Machine-learning estimates for materials that may not exist (not first-principles results).

| compound | functional | remark | work of separation [J m⁻²] |
|---|---|---|---|
| InGaP₂ (100) [zincblende (110)]/Ir (110) junction | ML-r²SCAN+rVV10 | this method failed a lab check | 3.77 |
| Zr₃AlN (010)/PdCoO₂ (0001) junction | ML-r²SCAN+rVV10 | this method failed a lab check | 6.13 |